Surrogate-model predictions for materials that may not exist (not first-principles results):

- Y2RhZn3Ga4 [P-4m2]: ML-DFT-r2SCAN permittivity at 633 nm (ε2) 18.9
- Be3Cu10P6Si6Ti7 [No. 99]: ML-DFT-r2SCAN bulk over shear modulus 1.68
- amorphous Pt50Na24Y26: ML-DFT-r2SCAN (remark: a learned potential made the glass) mean bond length 2.970 Å
- ordered Ba0.2Ca0.8Te [No. 12]: ML-r²SCAN shifted to the HSE06 gap + SOC refractive index at 589 nm 2.64